# Learned estimates of DFT results for possibly hypothetical materials (not first-principles results)

[ML-r2SCAN] Ca₄Cr₃GaCu₈F₃₂ in C2/m: Drude plasma frequency = 0.35 eV
[ML-r2SCAN+rVV10] Sc2Cd2Te2SeS in Cmmm: formation enthalpy = -1.13 eV per atom
[ML-r2SCAN] SmYNi4As4 in Pm (remark: 4f levels left out): predicted band gap = 0.00 eV
[ML-r2SCAN+rVV10] C13H16O4S2 in P21: effective mass of electrons = 7.8 m_0
[ML-r2SCAN] AgTa₄S₈ in P6₃/mmc: electron-phonon resistivity at 300 K = 137 uOhm cm
[ML-r2SCAN] CaIn₂TiN₄ in R3̄m, (011̄2) slab: VBM depth below vacuum = 3.90 eV
[ML-r2SCAN+rVV10] RaHgTe₂ in I4/mcm, Vac_Te[0] center, in the tellurium-rich limit: defect formation energy = 1.65 eV
[ML-r2SCAN with HSE06's shift] amorphous Ge40As40Se20 (remark: a learned potential made the glass; this method failed a lab check): predicted Tauc gap energy ET = 0.58 eV
[ML-r2SCAN+rVV10] MgBeTe2 in R3m: formation enthalpy = -0.65 eV per atom
[ML-r2SCAN] Na₃Dy₄AgO₈ in Fm3̄, (1 1 0) slab (remark: 4f levels left out): VBM depth below vacuum = 3.88 eV
[ML-r2SCAN] Na2BeGeS4 in Pc, (101) surface: surface formation energy = 0.34 J m⁻²
[ML-r2SCAN with HSE06 band edges] V₃Si/CdTe(001) stack (remark: this method failed a lab check): n-type Schottky barrier = 0.49 eV
[ML-r2SCAN+rVV10] Mo-terminated tungsten carbide-type MoC(0001) covered by Na(110) (remark: this method failed a lab check): ideal work of separation = 1.30 J m⁻²
[ML-r2SCAN+rVV10 with HSE06 band edges] WSeS in P-3m1, Ga on W's site (remark: further charges may be stable): (0/-) acceptor level above the valence band = 0.37 eV
[ML-r2SCAN] Y₂₀Mg₃Zn₁₆Co in P4/mmm, (0 0 1) slab: surface formation energy = 1.15 J m⁻²
[ML-r2SCAN] Tl4Al6SiS13 in I-4c2 (remark: without LO-TO splitting): highest-frequency Γ mode without LO–TO splitting = 559 cm^-1